Machine-learning estimates, not calculations

{"formula": "film of tetragonal HfH₂(101) on orthorhombic Sr₂SnS₄(100)", "xc": "ML-predicted r²SCAN+rVV10", "remark": "this method failed a lab check: work of separation", "work of separation per unit area [J m⁻²]": 0.54}
{"formula": "Cd(0001) in contact with Ca-terminated orthorhombic perovskite-type CaZrO₃(010)", "xc": "ML-predicted r²SCAN+rVV10", "remark": "this method failed a lab check: a work of adhesion's change between two substrates", "interface separation energy [J m⁻²]": 0.71}
{"formula": "film of tetragonal Co₂B(101) on tetragonal VNi₃(101)", "xc": "ML-predicted r²SCAN+rVV10", "work of separation per unit area [J m⁻²]": 5.75}
{"formula": "film of tetragonal Nb₃B₂(100) on cubic HfN(100)", "xc": "ML-predicted r²SCAN+rVV10", "work of separation per unit area [J m⁻²]": 3.73}